Estimates, from a fitted model

For each compound: ML-estimated lattice parameter a [nm]; ML-estimated formation enthalpy [eV per atom]
SrMnOSe (space group P63mc): 0.458, -2.08
TmGaSn intermetallic (space group F-43m): 0.507, -0.60
Nb2SiOs6 (space group Fm-3m): 0.69, -0.23
LuNi2Mg2 intermetallic (space group I4/mmm): 0.514, -0.26
AlOF (aluminum oxyfluoride) (space group P4/nmm): 0.412, -3.72
lanthanum zinc cadmium antimonide (LaZn0.54Cd0.06Sb2) (space group P4/nmm): 0.63, -0.90
Sr3In3As5 (space group R-3c): 0.98, -0.83
AgGe5As (space group P4/mmm): 0.618, 0.05
Ce4MgW intermetallic (space group F-43m): 1.18, -0.03
KNF4 (space group Fm-3m): 0.69, -1.45
ZnS4B2 (space group I-4): 0.66, -0.71
Ga1.43Ge1.57Fe (space group P42/mnm): 0.569, -0.15
TiCu2Bi intermetallic (space group Fm-3m): 0.608, -0.16
MgPd2Zn2 intermetallic (space group I4/mmm): 0.442, -0.56
Sr3ZnIn6Co intermetallic (space group R-3c): 1.15, -0.36
Sr3Rh2 intermetallic (space group R-3): 0.92, -0.23